# Neural-network predictions for possibly hypothetical materials

amorphous N36Fe42B16Al6 | ML-r2SCAN (remark: a learned potential made the glass) | average bond distance 2.23 angstrom
amorphous 76.9CaO-18.3Ta2O5-4.7HfO2 (mol%) | ML-r2SCAN+rVV10 (remark: a learned potential made the glass) | average bond distance 2.27 angstrom
amorphous 43.9Bi2O3-28.8HfO2-27.3PbO (mol%) | ML-r2SCAN+rVV10 (remark: a learned potential made the glass) | average bond distance 2.25 angstrom
amorphous 47.1Al2O3-32.4SiO2-20.6HfO2 (mol%) | ML-r2SCAN+rVV10 (remark: a learned potential made the glass) | average bond distance 1.83 angstrom
amorphous Ge33Se20Te47 | ML-r2SCAN+rVV10 (remark: a learned potential made the glass) | average bond distance 2.59 angstrom
amorphous Ta48Al52 (ρ = 3.486 g/cm³) | ML-r2SCAN+rVV10 (remark: a learned potential made the glass) | average bond distance 2.35 angstrom
amorphous Si62Zn25Fe13 oxide | ML-r2SCAN+rVV10 (remark: a learned potential made the glass) | average bond distance 1.76 angstrom
amorphous 49.5SiO2-45.3SrO-5.3P2O5 (mol%) | ML-r2SCAN+rVV10 (remark: a learned potential made the glass) | average bond distance 2.16 angstrom
amorphous Hf0.7Si0.3O1.714N0.19 | ML-r2SCAN+rVV10 (remark: a learned potential made the glass) | average bond distance 2.01 angstrom
amorphous 68.1SiO2-22SrO-9.9La2O3 (mol%) | ML-r2SCAN+rVV10 (remark: a learned potential made the glass) | average bond distance 2.11 angstrom
amorphous Si0.59P0.3B0.11O0.858N0.825 | ML-r2SCAN+rVV10 (remark: a learned potential made the glass) | average bond distance 1.66 angstrom
amorphous 60.2SiO2-13.6La2O3-17TiO2-9.1ZrO2 (mol%) | ML-r2SCAN+rVV10 (remark: a learned potential made the glass) | average bond distance 2.02 angstrom
amorphous 55.3La2O3-37.4SiO2-7.3B2O3 (mol%) | ML-r2SCAN+rVV10 (remark: a learned potential made the glass) | average bond distance 2.32 angstrom
amorphous Si11B24N44H21 (ρ = 1.967 g/cm³) | ML-r2SCAN+rVV10 (remark: a learned potential made the glass) | average bond distance 1.53 angstrom
amorphous C72Si28 oxide | ML-r2SCAN+rVV10 (remark: a learned potential made the glass) | average bond distance 1.54 angstrom
amorphous 80.8ZnO-15.5GeO2-3.6In2O3 (mol%) | ML-r2SCAN+rVV10 (remark: a learned potential made the glass) | average bond distance 1.97 angstrom
amorphous Si81Ta19 oxynitride with 20% N | ML-r2SCAN+rVV10 (remark: a learned potential made the glass) | average bond distance 1.74 angstrom
amorphous 80Nb2O5-20Ta2O5 (mol%) | ML-r2SCAN+rVV10 (remark: a learned potential made the glass) | average bond distance 1.96 angstrom
amorphous 26.4Ta2O5-50ZnO-12.5Al2O3-11.1SnO2 (mol%) | ML-r2SCAN+rVV10 (remark: a learned potential made the glass) | average bond distance 1.96 angstrom
amorphous Zr24Se76 | ML-r2SCAN+rVV10 (remark: a learned potential made the glass) | average bond distance 2.51 angstrom
amorphous In55Cr34Mg11 oxide | ML-r2SCAN+rVV10 (remark: a learned potential made the glass) | average bond distance 2.07 angstrom
amorphous B34C37N29 (ρ = 2.970 g/cm³) | ML-r2SCAN+rVV10 (remark: a learned potential made the glass) | average bond distance 1.52 angstrom
amorphous Hf66Ti34 oxide | ML-r2SCAN+rVV10 (remark: a learned potential made the glass) | average bond distance 2.06 angstrom
amorphous Al32La28Sc24Hf16 oxide | ML-r2SCAN+rVV10 (remark: a learned potential made the glass) | average bond distance 2.17 angstrom